* junction between In0.8125Al0.1875As0.375P0.625 and Si0.125Ge0.875, strained to InP (001): ML-HSE06 with spin–orbit coupling (remark: this method failed a lab check) barrier height for electrons going from In0.8125Al0.1875As0.375P0.625 to Si0.125Ge0.875 -0.19 eV